Values estimated by a neural network for real and hypothetical materials (not first-principles results)

MgBeSi2P4 [C2], Mg vacancy / ML-r2SCAN with HSE06 band edges (remark: further charges may be stable) / transition level above valence band (0/-1): 0.7 eV
Sr2Si [Pnma], In on Si's site / ML-r2SCAN with HSE06 band edges (remark: further charges may be stable) / transition level above valence band (0/-1): 0.5 eV
SbI3 [R-3], Si incorporated on the Sb sublattice / ML-r2SCAN+rVV10 with HSE06 band edges (remark: further charges may be stable) / transition level above valence band (0/-1): 1.3 eV
SrTaF7 (strontium tantalum fluoride) [P21/m], Ti incorporated on the Ta sublattice / ML-DD-RSH-CAM (remark: further charges may be stable) / transition level above valence band (0/-1): 4.2 eV
Lu2WO6 (lutetium tungsten oxide) [P212121], vanadium incorporated on the W sublattice / ML-DFT-HSE06 (remark: further charges may be stable) / transition level above valence band (0/-1): 1.4 eV
Ca3Al3NbSi2O14 [P321], Mg incorporated on the Al sublattice / ML-DD-RSH-CAM (remark: further charges may be stable) / transition level above valence band (0/-1): 2.5 eV
Hf2TiGeO8 [I-42m], O vacancy / ML-DFT-HSE06 (remark: further charges may be stable) / transition level above valence band (0/-1): 4.3 eV
GaAlSb2 [P-4m2], Te on Sb's site / ML-r2SCAN+rVV10 with HSE06 band edges (remark: further charges may be stable) / transition level above valence band (0/-1): 1.2 eV